Crystal & Space group & Case & Theory & Remark & Result \\
\hline
Cd$_6$Si$_3$As$_6$Se$_8$S$_7$ & No. 1 & In atom occupying a Cd lattice site (In$_{Cd}$) & ML-r²SCAN with HSE06 band edges & further charges may be stable & (+/0) defect level above the top of the valence band 1.5 eV \\
Cd$_3$Sr/amorphous SiO$_2$ & - & - & ML-DFT (r2SCAN) & a learned potential made the glass & work per unit area to separate the interface without relaxation 1.4 J/m^2 \\
Na$_2$AgP$_2$O$_7$ & No. 15 & - & ML-DFT (r2SCAN) & - & electronic part of the relative permittivity (ε$_{el}$) 3.0 \\
C16H18Hf2O & P-1 & - & ML-r²SCAN+rVV10 & - & estimated band gap 2.9 eV \\
a-(HfO$_2$)$_{0.54}$(TiO$_2$)$_{0.32}$(ZnO)$_{0.14}$ & - & - & ML-r²SCAN+rVV10 & a learned potential made the glass & formation energy per atom (E$_{form}$) -3.4 eV per atom \\
FeRh$_6$Cu & No. 123 & - & ML-DFT (r2SCAN) & - & Drude plasma frequency 4.8 eV \\
ScAgSn & No. 216 & (210) facet & ML-DFT (r2SCAN) & - & surface energy 1.3 J/m^2 \\
Ag$_2$CdSnS$_4$ & No. 121 & - & ML-r²SCAN+rVV10 & - & estimated band gap 0.6 eV \\
interface of AlGaAs (87.5% Al) with Ge, strained to GaAs (001) & - & - & ML-HSE06 + spin-orbit coupling & this method failed a lab check & conduction band offset (second layer relative to the first layer) -0.1 eV \\
Zn(0001) on an In$_2$O$_3$(01$\bar{1}$2) (corundum type) substrate & - & - & ML-r²SCAN+rVV10 & this method failed a lab check & W$_{sep}$ 1.2 J/m^2 \\
K$_2$YbGeO$_4$ & No. 121 & - & ML-DFT (r2SCAN) & - & estimated band gap 0.0 eV \\
R-3m RbTmS2(0001) on P63/mmc WSe2(0001) & - & - & ML-r²SCAN+rVV10 with HSE06 band edges & 4f levels left out & valence band offset (film relative to the substrate) 0.9 eV \\
BaYBS$_4$ & No. 11 & neutral vacant Ba site (Va$_{Ba}$), Ba-rich & ML-r²SCAN+rVV10 & - & formation enthalpy 7.1 eV \\
AuCu contact on 6H-SiC(0001) & - & - & ML-DFT (r2SCAN) & - & specific interface energy γ$_i$ 1.6 J/m^2 \\
Rb$_2$PaS$_3$ & No. 12 & - & ML-r²SCAN+rVV10 & - & bulk modulus 37 GPa \\
PaSnSb & No. 164 & - & ML-DFT (r2SCAN) & - & E$_f$ -0.4 eV per atom \\
Sn(100) on a rock salt-structured HfN(110) substrate & - & - & ML-r²SCAN+rVV10 & this method failed a lab check & W$_{sep}$ 2.2 J/m^2 \\
Rb$_2$LiNpCl$_6$ & No. 62 & - & ML-r²SCAN+rVV10 & - & electron band mass 32 m_0 \\
Mn$_7$Ni & No. 229 & (110) facet & ML-DFT (r2SCAN) & - & r²SCAN ΔE$_{ads}$(Cl) -1.9 eV \\
amorphous Si42Al23Zr23B12 oxynitride with 50% N & - & - & ML-r²SCAN with HSE06's shift & a learned potential made the glass; this method failed a lab check & estimated Tauc band gap 3.7 eV \\
Ca4Pd2CuZn & P-6m2 & - & ML-r²SCAN+rVV10 & - & Drude plasma frequency 4.2 eV \\
Ti$_3$AlC$_2$(0001) contact on Mg$_3$P$_2$(110) & - & - & ML-r²SCAN+rVV10 with HSE06 band edges & this method failed a lab check & n-type Schottky barrier height 0.1 eV \\
Rb$_2$Pu$_4$CuAgS$_8$ & No. 63 & - & ML-hybrid DFT (HSE06) & - & estimated band gap 1.3 eV \\
GaSi & No. 62 & neutral vacant Si site (Va$_{Si}$), Si-rich & ML-DFT (r2SCAN) & - & formation enthalpy 1.2 eV \\
Ti$_3$Al(10$\bar{1}$0) contact on Bi$_2$Sn$_2$O$_7$(110) & - & - & ML-r²SCAN+rVV10 with HSE06 band edges & this method failed a lab check & n-type Schottky barrier height 0.6 eV \\
TiN(001) on a rhombohedral MoB2-structured MoB$_2$(01$\bar{1}$2) substrate & - & - & ML-r²SCAN+rVV10 & this method failed a lab check & W$_{sep}$ 2.3 J/m^2 \\
MoIr$_3$ contact on GaAs(110) & - & - & ML-DFT (r2SCAN) & - & specific interface energy γ$_i$ 1.3 J/m^2 \\
FeSi2O5 & C2/c & (001) surface, from the bulk band edges & ML-hybrid DFT (HSE06) & - & ionization potential 6.3 eV \\
Ca$_2$(CN$_2$)F$_2$ & No. 139 & - & ML-DFT (r2SCAN) & without LO-TO splitting & top zone-centre optical mode 2096 cm-1 \\
Pr(HCO2)3 & R3m & (11-20) surface, from the bulk band edges & ML-hybrid DFT (HSE06) & 4f levels left out & ionization potential 7.3 eV \\
BaHfN2 & R-3m & - & ML-DFT (r2SCAN) & - & effective mass of holes 0.6 m_0 \\
vanadium digermanide & No. 12 & (40$\bar{1}$) facet & ML-RPBE & - & surface energy 1.0 J/m^2 \\